# Approximate values from a learned model for real and hypothetical materials (not first-principles results)

Formula & Symmetry & Functional & Remark & ω_max(Γ) [cm-1] \\
\hline
Cs2SnCl6 (cesium hexachlorostannate) & No. 14 & ML-r2SCAN+rVV10 & without LO-TO splitting & 309 \\
RbInSiO4 & No. 159 & ML-r²SCAN & without LO-TO splitting & 1033 \\
YCr(BO3)2 & R-3 & ML-r2SCAN+U & without LO-TO splitting & 1250 \\
NaSr(SO4)F·2H2O & P21/m & ML-r2SCAN+U & without LO-TO splitting & 3640 \\
Rb2PbGeCl6 & No. 1 & ML-r2SCAN+rVV10 & without LO-TO splitting & 265 \\
CrRhF6 & No. 148 & ML-r²SCAN & without LO-TO splitting & 599 \\
Al4AsP3 & No. 215 & ML-r2SCAN+rVV10 & without LO-TO splitting & 454 \\
Sr2GeO4 (strontium orthogermanate) & No. 138 & ML-HSE06 & without LO-TO splitting & 783 \\